Compound  Space group  Case  Functional  Result
triclinic Ag2GaAlO4  P-1  -  ML-DFT (r2SCAN)  static dielectric constant 10.5
Fr3OsH7  P42/mnm  at 300 K  ML-DFT (r2SCAN)  isotopically pure lattice thermal conductivity 1.42 W/(m K)
monolayer GaS on Ag(111)  -  -  ML-r²SCAN+rVV10  unrelaxed work of separation 0.44 J/m²
(011)-oriented orthorhombic BaLaAgTe2S surface  Cmcm  from the bulk band edges  ML-hybrid DFT (HSE06)  ionization energy 5.65 eV